According to an ML model of a dielectric-dependent hybrid with spin–orbit coupling, β-AlGaO3/β-Ga2O3 on β-In0.25Ga1.75O3(−201) (remark: this method failed a lab check) has a valence band offset of the first layer with respect to the second layer of -0.15 eV.
At the ML model of a dielectric-dependent hybrid with spin–orbit coupling level, BaSnO3/SrHf0.5Ti0.5O3 on SrTiO3(001) (remark: this method failed a lab check) shows a valence band offset of the first layer with respect to the second layer of -0.44 eV.